# Output of a DFT surrogate for possibly hypothetical materials

- Pt₁₂Co₃Mg₈Y₉ (P6/mmm): ML-r²SCAN ħω_p 2.30 eV